Estimates for ideal, clean interfaces

- P6222 NbGe2(10-10) on Pm-3n W(100): ML-r²SCAN+rVV10 interface separation energy 4.81 J m⁻²
- ZrO₂(100) [Pca2₁] on an AgYTe₂(001) [P-42₁m] substrate: ML-r²SCAN+rVV10 interface separation energy 0.74 J m⁻²